ML-HSE06 gives the (100) face of orthorhombic Am$_{2}$TiO$_{5}$ (Pnma, no. 62) (from the bulk band edges) an IP of 5.32 eV. ML-r2SCAN+rVV10 predicts that a-Hf$_{17.7}$Si$_{9.2}$Al$_{4.1}$Ti$_{3.1}$O$_{66}$ (remark: a learned potential made the glass) has a Young's modulus of elasticity of 116 GPa.